According to ML-r²SCAN+rVV10, CuTe2IrAuSe2 [Pmm2] has a bulk modulus of 75 GPa.
At the ML-r²SCAN+rVV10 level, ZnGa2Te4 [Cmc21] shows a bulk modulus of 36 GPa.
According to ML-r²SCAN, Ta4LaO12 [Cm] has a bulk modulus of 151 GPa.
At the ML-r²SCAN+rVV10 level, ZnCdCsCl5 [C2] shows a bulk modulus of 17 GPa.
According to ML-r²SCAN, Sn2Pt5La [Immm] has a bulk modulus of 148 GPa.
According to ML-r²SCAN, V2Fe3B3 [C2/m] has a bulk modulus of 232 GPa.
At the ML-r²SCAN+rVV10 level, Sc2GaAs [Cmcm] shows a bulk modulus of 88 GPa.
At the ML-r²SCAN level, Ti6Hf6Cd2CaLi18N24 [P-3m1] shows a bulk modulus of 153 GPa.